# Output of a DFT surrogate for known or invented materials

When glassy Ti0.49Al0.39Ga0.12O1.745 is calculated with ML-r²SCAN+rVV10 (remark: a learned potential made the glass), the formation energy is -3.13 eV/atom.
When glassy Ge0.04As0.22Sb0.08Se0.66 is calculated with ML-r²SCAN+rVV10 (remark: a learned potential made the glass), the formation energy is -0.07 eV/atom.
When amorphous Zr52Al27La21 oxide is calculated with ML-r²SCAN+rVV10 (remark: a learned potential made the glass), the formation energy is -3.59 eV/atom.
When glassy Ta0.19S0.81 is calculated with ML-r²SCAN+rVV10 (remark: a learned potential made the glass), the formation energy is -0.46 eV/atom.
When melt-quenched amorphous Co0.72W0.15P0.13 is calculated with ML-r2SCAN meta-GGA (remark: a learned potential made the glass), the formation energy is 0.05 eV/atom.
We ran ML-r²SCAN+rVV10 on amorphous Ba70Sr30 oxynitride with 17% N (remark: a learned potential made the glass) and found that its formation energy is -2.28 eV/atom.
When glassy SiSrLuOxNy (Si:Sr:Lu = 53:27:20, O:N = 46:54) is calculated with ML-r²SCAN+rVV10 (remark: a learned potential made the glass), the formation energy is -2.20 eV/atom.
When glassy As0.21Sb0.19Te0.24Se0.36 is calculated with ML-r²SCAN+rVV10 (remark: a learned potential made the glass), the formation energy is -0.03 eV/atom.